Rough figures, taken from calculations and perturbed at random

monoclinic HfO2, S on O's site next to W on Hf's site by approximate HSE06 (remark: a level of S_O–W_Hf may be missing) → binding energy (positive if they attract) (S_O(0) + W_Hf(+2) → S_O–W_Hf(+2)) 0.55 eV